# Values estimated by a neural network for materials that may not exist (not first-principles results)

ML-r²SCAN gives La2MgAl3 (space group R-3m) a R(550 nm) of 64.7 %.
ML-r²SCAN predicts that Ga2Cu5Ni6Au (space group No. 43) has a R(550 nm) of 58.8 %.